Estimated by a model fitted to DFT

crystal	space group	system	theory	result
wurtzite GaN	P63mc	P_Ga-Ga_i pair	ML-HSE06	binding energy (positive if they attract) (Fermi level at the conduction band's bottom) 2.42 eV
HfZrO4	Pc	Mg on the Zr sublattice and the Ti-on-Hf substitution on neighbouring sites, an ordered alloy	ML-estimated HSE06	binding energy of the pair in charge state -4 -0.53 eV
4H-SiC	-	N on the Si sublattice immediately neighbouring substitutional Mn on the C site	surrogate HSE06	charge-neutral pair binding energy 2.96 eV
HfSiO4	I41/amd	Re on Hf's site next to Ti on Hf's site	ML-predicted HSE06	binding energy for all-neutral constituents 0.62 eV
monoclinic HfO2	P21/c	extra Na atom between lattice sites with a single Ta atom replacing Hf as its nearest neighbour	ML-HSE06	binding energy (positive if they attract) (between neutral defects) 0.89 eV
monoclinic Ga2O3	-	B on Ga's site next to interstitial C	ML-predicted HSE06	pair binding energy for a Fermi level at mid-gap 1.54 eV
cubic InP	F-43m	Na interstitial beside interstitial Na	surrogate HSE06	E_B (neutral) -0.31 eV
quartz (SiO2)	P3221	Br on O's site next to interstitial Li	ML-predicted HSE06	binding energy (positive if they attract) (Br_O(-1) + Li_i(-1) → Br_O–Li_i(-2)) 0.27 eV